Properties predicted by machine learning for known or invented materials (not first-principles results)

Hf3ZnN (Cmcm) | ML-DFT-PBEsol | estimated band gap: 0.0 eV
Y5TaAg4 (P4/mmm) | ML-DFT (r2SCAN) | plasma frequency: 3.7 eV